Surrogate-model predictions

Q: What does estimated r²SCAN+rVV10 give for ThOTe(001) [P4/nmm] grown on SrMg2Sb2(0001) [P-3m1]?
A: The work of separation is 0.43 J/m².

Q: What does estimated r²SCAN+rVV10 give for F-43m InP(110) on P-3m1 Mg3Nb6O11(01-12)?
A: The work of separation is 1.38 J/m².

Q: What does estimated r²SCAN+rVV10 give for Ti8C5(0001) [R-3m] grown on Mo3Ge(111) [Pm-3n]?
A: The work of separation is 4.51 J/m².

Q: What does estimated r²SCAN+rVV10 give for NiB(010) [Cmcm] grown on BaS(100) [Fm-3m] (remark: this method failed a lab check: work of separation)?
A: The work of separation is 0.71 J/m².

Task: estimate the estimated r²SCAN+rVV10 result for HoAs(100) [Fm-3m] grown on BiOI(001) [P4/nmm] (remark: this method failed a lab check: work of separation).
Answer: work of separation 0.49 J/m²

Task: estimate the estimated r²SCAN+rVV10 result for Co2MnSn(111) [Fm-3m] grown on CaAg(111) [Cmcm].
Answer: work of separation 2.66 J/m²

Q: What does estimated r²SCAN+rVV10 give for Fm-3m SrO(100) on P63mc CdS(10-10)?
A: The work of separation is 0.73 J/m².

Task: estimate the estimated r²SCAN+rVV10 result for MgSiN2(010) [Pna21] grown on C(110) [Fd-3m].
Answer: work of separation 2.19 J/m²